Values estimated by a neural network for possibly hypothetical materials (not calculations):

Compound, Symmetry, System, Theory, Remark, Result
Zn2NiO4, P1, -, ML-r2SCAN+U, -, electron polaron mass 1.9 m_e
"Al2O3-Y2O3 glass (28 mol% Y2O3, balance Al2O3)", -, -, ML-r2SCAN with HSE06's shift, a learned potential made the glass; this method failed a lab check, refractive index at 633 nm 1.77
Ge2NpSe2, "I4/mmm, no. 139", -, ML-DFT-r2SCAN, -, largest spin moment within a sphere 3.7 μB
B4Cu2Ga6O17, "Cm, no. 8", -, ML-r2SCAN+U, -, largest spin moment within a sphere 0.8 μB
ordered Mg0.5Zn1.5PdO4, "Cmm2, no. 35", -, ML-DFT-r2SCAN, -, volume 11 Å³ per atom
SO2F2 (sulfuryl difluoride), "Cmcm, no. 63", -, ML-r2SCAN+rVV10 shifted to the HSE06 gap, -, refractive index at 589 nm (along c) 1.5
Cl6H14Hg3N4Si20, "P-1, no. 2", -, ML-DFT-r2SCAN, -, r2SCAN gap without the coupling 1.7 eV
CaRh3Zn2, Imma, -, ML-DFT-r2SCAN, -, resistivity times mean free path along worst axis 19 ×10⁻¹⁶ Ω m²
BiSbO4 (bismuth antimonate), "C2/c, no. 15", "Ge(Sb) center, defect formation energy minimized over growth conditions", ML-r2SCAN with HSE06 band edges, further charges may be stable, formation energy with Fermi level at valence band top (charge 0) 2.5 eV
Br4Na10O21S3Sm6, "P4/nmm, no. 129", -, ML-DFT-r2SCAN, -, total infrared intensity 19295 km/mol
Ge3Ir4Ru3Si3, "P1, no. 1", -, ML-DFT-r2SCAN, -, rms Fermi velocity 3.2 ×10⁵ m/s
BaBiO6Ta, "P-31c, no. 163", -, ML-DFT-r2SCAN, -, r2SCAN gap without the coupling 2.2 eV
"Ge/Si1−xGex (x = 0.9375) heterojunction, (001) orientation, at the in-plane lattice constant of Si0.5Ge0.5", -, -, ML-HSE06+SOC, -, estimated second layer's gap 0.7 eV
PbRu6V, "R-3m, no. 166", -, ML-DFT-r2SCAN, -, elastic constant (C13) 142 GPa
Au2BaHf6, "P4/mmm, no. 123", -, ML-DFT-r2SCAN, -, interband ε2 (0.5 eV) 47
Cr7Mg7MnS29, "P-1, no. 2", -, ML-r2SCAN+rVV10 shifted to the HSE06 gap, -, refractive index at long wavelengths 3.1